Machine-learning estimates, not calculations

compound, symmetry, case, functional, migration barrier [eV]
4H-SiC, -, "vacancy-mediated Zr diffusion on the Si sublattice, net charge 0", surrogate r²SCAN, 5.16
rutile GeO2, -, "Fe hopping between interstitial positions, triply positive", ML-predicted r²SCAN, 0.89
fluorite-type NiSi2, -, vacancy-mediated Ge diffusion on the Si sublattice, ML-r²SCAN, 1.59
rhombohedral LaAlO3, -, "Fe hopping between interstitial positions, net charge 0", ML-HSE06, 1.23
β-Si3N4, -, "Sb hopping between interstitial positions, singly positive", estimated HSE06, 0.1
garnet Y3Al5O12, -, "Sb hopping between interstitial positions, net charge +5", ML-r²SCAN, 2.09
SnO, P4/nmm, "Br migration by the interstitial mechanism, tetragonal, charge -1", estimated HSE06, 0.51
wurtzite ZnO, -, "In hopping between interstitial positions, singly positive", ML-HSE06, 0.79
ZnTe, F-43m, "Sr migration by the vacancy mechanism, zinc-blende, on Zn's site, paired with a vacancy of Zn, charge -2", ML-estimated HSE06, 1.67
ZrO2, P42/nmc, "Mo migration by the vacancy mechanism, tetragonal, on Zr's site, paired with a vacancy of Zr, charge -2", ML-r²SCAN, 3.39
NiSi, Pnma, "Sr migration by the vacancy mechanism, orthorhombic, on Si's site, paired with a vacancy of Si", ML-predicted r²SCAN, 2.16
CdTe, F-43m, "Be migration by the interstitial mechanism, zinc-blende, charge +2", ML-predicted r²SCAN, 0.66
zinc-blende ZnSe, -, "Cr hopping between interstitial positions, triply positive", surrogate r²SCAN, 1.12
fluorite-type CoSi2, -, vacancy-mediated Pd diffusion on the Si sublattice, surrogate r²SCAN, 1.86
corundum Al2O3, -, "vacancy-mediated C diffusion on the Al sublattice, doubly negative", ML-predicted r²SCAN, 2.78
MgO, Fm-3m, "Mn migration by the interstitial mechanism, rock-salt, charge +3", ML-estimated r²SCAN, 0.9
wurtzite BeO, -, "vacancy-mediated La diffusion on the Be sublattice, singly negative", ML-predicted r²SCAN, 2.64
wurtzite GaN, -, "Bi hopping between interstitial positions, triply positive", estimated r²SCAN, 1.54
diamond-cubic Si, -, "vacancy-mediated Mg diffusion on the Si sublattice, doubly negative", surrogate r²SCAN, 1.88
fcc Cu, -, vacancy-mediated Ca diffusion on the Cu sublattice, ML-estimated r²SCAN, 0.96
bixbyite In2O3, -, "Sn hopping between interstitial positions, doubly positive", estimated r²SCAN, 1.37
hexagonal La2O3, -, "Pd hopping between interstitial positions, net charge 0", ML-estimated r²SCAN, 0.68
zinc-blende AlAs, -, "Nb hopping between interstitial positions, net charge +4", estimated r²SCAN, 2.05
diamond-cubic C, -, "vacancy-mediated Ti diffusion on the C sublattice, net charge 0", surrogate r²SCAN, 8.77
zinc-blende BN, -, "vacancy-mediated Na diffusion on the B sublattice, net charge -5", surrogate HSE06, 3.32
zinc-blende BAs, -, "vacancy-mediated Ta diffusion on the B sublattice, singly negative", ML-predicted HSE06, 3.89
rock-salt TaC, -, vacancy-mediated Br diffusion on the C sublattice, surrogate r²SCAN, 3.74
cuprite Cu2O, -, "N hopping between interstitial positions, singly negative", ML-estimated r²SCAN, 1.24
TiO2, P42/mnm, "Fe migration by the vacancy mechanism, rutile, on Ti's site, paired with a vacancy of Ti, charge -5", ML-r²SCAN, 1.62
bulk 2H-MoS2, -, "Ru hopping between interstitial positions, net charge +4", surrogate r²SCAN, 1.32
HfO2, Pca21, "Pd migration by the interstitial mechanism, polar orthorhombic, charge +2", ML-predicted r²SCAN, 2.17
diamond-cubic Ge, -, "vacancy-mediated Ca diffusion on the Ge sublattice, doubly positive", surrogate HSE06, 1.8